## As4Au3Nb6Rh6Y (#187)
ML-r2SCAN, quasi-harmonic to first order results
direction-averaged linear expansion coefficient αL(300 K) computed with the r2SCAN functional: 9.0 ×10⁻⁶ K⁻¹

## AlCoMnPt (#216)
ML-DFT-r2SCAN results
orientation-averaged linear expansion coefficient α(300 K): 9.4 ×10⁻⁶ K⁻¹

## bismuth tungsten oxide (#12)
ML-r2SCAN, quasi-harmonic to first order results
direction-averaged linear expansion coefficient αL(300 K) computed with the r2SCAN functional: 10.5 ×10⁻⁶ K⁻¹

## BSi (#63)
ML-r2SCAN, quasi-harmonic to first order results
direction-averaged linear expansion coefficient αL(300 K) computed with the r2SCAN functional: 4.7 ×10⁻⁶ K⁻¹

## AlC4Sc3 (#221)
ML-DFT-r2SCAN results
orientation-averaged linear expansion coefficient α(300 K): 8.5 ×10⁻⁶ K⁻¹

## B6Cd4O13 (#217)
ML-r2SCAN, quasi-harmonic to first order results
direction-averaged linear expansion coefficient αL(300 K) computed with the r2SCAN functional: 3.4 ×10⁻⁶ K⁻¹

## BBeO3 (#14)
ML-r2SCAN, quasi-harmonic to first order results
direction-averaged linear expansion coefficient αL(300 K) computed with the r2SCAN functional: 0.7 ×10⁻⁶ K⁻¹

## Ce3GaNi (Pm-3m)
ML-r2SCAN, quasi-harmonic to first order results
direction-averaged linear expansion coefficient αL(300 K) computed with the r2SCAN functional: 11.2 ×10⁻⁶ K⁻¹

## AuLa3S7Sn (#173)
ML-r2SCAN, quasi-harmonic to first order results
direction-averaged linear expansion coefficient αL(300 K) computed with the r2SCAN functional: 11.3 ×10⁻⁶ K⁻¹

## ytterbium orthoborate (#167)
ML-r2SCAN, quasi-harmonic to first order results
direction-averaged linear expansion coefficient αL(300 K) computed with the r2SCAN functional: 4.7 ×10⁻⁶ K⁻¹

## Ge2N4Sc3Si2 (#71)
ML-r2SCAN, quasi-harmonic to first order results
direction-averaged linear expansion coefficient αL(300 K) computed with the r2SCAN functional: 8.6 ×10⁻⁶ K⁻¹

## Ba4Bi21Rh8Te7 (#11)
ML-DFT-r2SCAN results
orientation-averaged linear expansion coefficient α(300 K): 12.5 ×10⁻⁶ K⁻¹

## FeMoO4Cl (P4/nmm)
ML-r2SCAN+U results
orientation-averaged linear expansion coefficient α(300 K): 15.7 ×10⁻⁶ K⁻¹

## Fe15Ni6O31Zn3 (#166)
ML-DFT-r2SCAN results
orientation-averaged linear expansion coefficient α(300 K): 7.0 ×10⁻⁶ K⁻¹

## BiF5Sn (#8)
ML-r2SCAN+rVV10, quasi-harmonic to first order results
direction-averaged linear expansion coefficient αL(300 K) computed with the r2SCAN functional: 21.2 ×10⁻⁶ K⁻¹

## Fe3Mn (#187)
ML-r2SCAN, quasi-harmonic to first order results
direction-averaged linear expansion coefficient αL(300 K) computed with the r2SCAN functional: 14.5 ×10⁻⁶ K⁻¹

## indium orthoarsenate (#65)
ML-r2SCAN, quasi-harmonic to first order results
direction-averaged linear expansion coefficient αL(300 K) computed with the r2SCAN functional: 6.7 ×10⁻⁶ K⁻¹

## C3CrHf4P2 (#6)
ML-DFT-r2SCAN results
orientation-averaged linear expansion coefficient α(300 K): 6.5 ×10⁻⁶ K⁻¹

## SSeZn2 (#115)
ML-DFT-r2SCAN results
orientation-averaged linear expansion coefficient α(300 K): 7.7 ×10⁻⁶ K⁻¹

## GeRh12Sb3 (#2)
ML-DFT-r2SCAN results
orientation-averaged linear expansion coefficient α(300 K): 9.6 ×10⁻⁶ K⁻¹

## FeInO3 (#194)
ML-r2SCAN, quasi-harmonic to first order results
direction-averaged linear expansion coefficient αL(300 K) computed with the r2SCAN functional: 5.9 ×10⁻⁶ K⁻¹

## Cr2ScZn (#225)
ML-r2SCAN, quasi-harmonic to first order results
direction-averaged linear expansion coefficient αL(300 K) computed with the r2SCAN functional: 15.5 ×10⁻⁶ K⁻¹

## C2O5Sr (#55)
ML-r2SCAN, quasi-harmonic to first order results
direction-averaged linear expansion coefficient αL(300 K) computed with the r2SCAN functional: 15.0 ×10⁻⁶ K⁻¹

## SiTeTl2 (#122)
ML-r2SCAN+rVV10, quasi-harmonic to first order results
direction-averaged linear expansion coefficient αL(300 K) computed with the r2SCAN functional: 12.1 ×10⁻⁶ K⁻¹

## Lu2SrS4 (Fd-3m)
ML-r2SCAN+rVV10, quasi-harmonic to first order results
direction-averaged linear expansion coefficient αL(300 K) computed with the r2SCAN functional: 5.9 ×10⁻⁶ K⁻¹

## AlFe4Ge (#216)
ML-DFT-r2SCAN results
orientation-averaged linear expansion coefficient α(300 K): 15.0 ×10⁻⁶ K⁻¹

## Al6Ga12Sn (#166)
ML-r2SCAN, quasi-harmonic to first order results
direction-averaged linear expansion coefficient αL(300 K) computed with the r2SCAN functional: 19.2 ×10⁻⁶ K⁻¹

## Ga3Zr5 (#193)
ML-DFT-r2SCAN results
orientation-averaged linear expansion coefficient α(300 K): 8.3 ×10⁻⁶ K⁻¹

## Ba2PdMoTe4 (I-4)
ML-r2SCAN, quasi-harmonic to first order results
direction-averaged linear expansion coefficient αL(300 K) computed with the r2SCAN functional: 15.0 ×10⁻⁶ K⁻¹

## Ga4Pt17Rh17 (P63/mmc)
ML-r2SCAN, quasi-harmonic to first order results
direction-averaged linear expansion coefficient αL(300 K) computed with the r2SCAN functional: 9.1 ×10⁻⁶ K⁻¹

## N2O3Sc2Y2 (#161)
ML-DFT-r2SCAN results
orientation-averaged linear expansion coefficient α(300 K): 7.8 ×10⁻⁶ K⁻¹

## Mo6PtGe (Pm-3)
ML-DFT-r2SCAN results
orientation-averaged linear expansion coefficient α(300 K): 6.6 ×10⁻⁶ K⁻¹